Estimates for ideal, clean interfaces

V5Si3(110)/Ni(111) stack / ML-estimated r²SCAN+rVV10 / work of separation: 4.67 J/m^2
RuAl(110) deposited on TaN-terminated ε-Fe2N-type Ta2N(11−21) / ML-estimated r²SCAN+rVV10 (remark: this method has passed no lab check, and failed one on pairs that react) / work of separation: 4.36 J/m^2
Sb(0001)/Pd4S(100) stack / ML-estimated r²SCAN+rVV10 / work of separation: 1.98 J/m^2
TiTe2(0001)/CuAl2(211) stack / ML-estimated r²SCAN+rVV10 / work of separation: 0.8 J/m^2
P63mc CdSe(10-10) on P42/mnm ZnF2(110) / ML-estimated r²SCAN+rVV10 / work of separation: 0.4 J/m^2
Rb2Se3(010)/Si(100) stack / ML-estimated r²SCAN+rVV10 / work of separation: 0.83 J/m^2
Te(10-10)/cubic CuI(100) stack / ML-estimated r²SCAN+rVV10 / work of separation: 0.33 J/m^2
F-43m LiZnP(110) on I-4 ZnAl2Te4(100) / ML-estimated r²SCAN+rVV10 / work of separation: 0.25 J/m^2
Fm-3m Ac(111) on Pm-3m CoAl(110) / ML-estimated r²SCAN+rVV10 / work of separation: 2.66 J/m^2
CrSb(10-10)/Nb2Se3(10-1) stack / ML-estimated r²SCAN+rVV10 / work of separation: 0.44 J/m^2
P6/mmm TiB2(0001) on R-3 CrGeTe3(0001) / ML-estimated r²SCAN+rVV10 (remark: this method failed a lab check: work of separation) / work of separation: 2.45 J/m^2
In(110)/NbPd3(101) stack / ML-estimated r²SCAN+rVV10 / work of separation: 3.11 J/m^2